Surrogate-model predictions

the monoclinic Nb<sub>2</sub>Se(100)/tetragonal AlInAs<sub>2</sub>(100) [zincblende (110)] interface was studied in estimated r²SCAN+rVV10 (remark: this method failed a lab check: work of separation), where its work of separation equals 1.03 J/m².
Within estimated r²SCAN+rVV10, I4/mcm W2B(101) on Pbca ZnAs(001) (remark: this method failed a lab check: work of separation) is found to have a work of separation of 2.83 J/m².
Within estimated r²SCAN+rVV10, the rutile IrO<sub>2</sub>(100)/tetragonal CrO<sub>2</sub>(101) interface is found to have a work of separation of 3.58 J/m².
the marcasite-type NiSb<sub>2</sub>(101)/C15 LuIr<sub>2</sub>(111) interface was studied in estimated r²SCAN+rVV10, where its work of separation equals 2.48 J/m².
the bcc Ta(110)/cubic BaZrO<sub>3</sub>(110) interface was studied in estimated r²SCAN+rVV10 (remark: this method failed a lab check: work of separation), where its work of separation equals 2.02 J/m².
Within estimated r²SCAN+rVV10, the cubic CaS(100)/rhombohedral AgScO<sub>2</sub>(0001) interface is found to have a work of separation of 1.27 J/m².
the B2 ErMg(110)/brownmillerite-type Ca<sub>2</sub>Al<sub>2</sub>O<sub>5</sub>(010) interface was studied in estimated r²SCAN+rVV10 (remark: this method failed a lab check: work of separation), where its work of separation equals 2.27 J/m².
the rutile RuO<sub>2</sub>(110)/cubic CuI(110) interface was studied in estimated r²SCAN+rVV10 (remark: this method failed a lab check: work of separation), where its work of separation equals 0.56 J/m².
Fm-3m TbTe(100) on I4/mmm In(001) was studied in estimated r²SCAN+rVV10, where its work of separation equals 0.79 J/m².
Within estimated r²SCAN+rVV10, the monoclinic NbTe<sub>2</sub>(20-1)/hexagonal Mo<sub>2</sub>GaC(0001) interface is found to have a work of separation of 2.21 J/m².
Within estimated r²SCAN+rVV10, the L12 Ni<sub>3</sub>Si(100)/tetragonal SnO<sub>2</sub>(100) interface (remark: this method failed a lab check: work of separation) is found to have a work of separation of 2.19 J/m².
the orthorhombic ZrGe<sub>2</sub>(001)/rhombohedral KPrO<sub>2</sub>(10-14) interface was studied in estimated r²SCAN+rVV10 (remark: this method failed a lab check: work of separation), where its work of separation equals 0.95 J/m².
Within estimated r²SCAN+rVV10, the anti-ThCr2Si2-type Gd<sub>2</sub>BiO<sub>2</sub>(101)/CrB-type TaB(001) interface is found to have a work of separation of 2.21 J/m².
Within estimated r²SCAN+rVV10, the hexagonal Ru(0001)/hexagonal CuAlO<sub>2</sub>(11-20) interface (remark: this method failed a lab check: work of separation) is found to have a work of separation of 1.84 J/m².
the tetragonal Sn(101)/cubic CaO(100) interface was studied in estimated r²SCAN+rVV10 (remark: this method failed a lab check: work of separation), where its work of separation equals 0.6 J/m².
C2/m TaSb2(10-1) on R-3m RbLaO2(0001) was studied in estimated r²SCAN+rVV10 (remark: this method failed a lab check: work of separation), where its work of separation equals 0.44 J/m².